Estimated by a model fitted to DFT

Pm-3m PrHg(111) on P-3m1 PtTe2(0001) by ML-predicted r²SCAN+rVV10 => separation work 1.71 J/m2
Sb(0001) on SrMoO3(110) (cubic perovskite structure) by ML-predicted r²SCAN+rVV10 (remark: this method has passed no lab check, and failed one on pairs that react) => ideal work of separation (W_sep) 0.55 J/m2
Mo2B(001)/WSe2(0001) by ML-predicted r²SCAN+rVV10 (remark: this method failed a lab check: work of separation) => separation work 1.49 J/m2
NbP(001)/Lu2O3(100) by ML-predicted r²SCAN+rVV10 (remark: this method failed a lab check: work of separation) => separation work 1.54 J/m2